AgCu3TiTe4 (P-43m), Ti vacancy by ML-HSE06 (remark: further charges may be stable) -> (0/-) defect level above the top of the valence band 0.42 eV
Ba4Cu2O7 (C2/m) by ML-r²SCAN+U (remark: without LO-TO splitting) -> ω_max(Γ) 572 cm⁻¹
N3Sn2Ti4 (P-6m2) by ML-r²SCAN -> predicted band gap 0.00 eV
Cu2FeO7Sc3 (R3m) by ML-r²SCAN+U (remark: without LO-TO splitting) -> ω_max(Γ) 715 cm⁻¹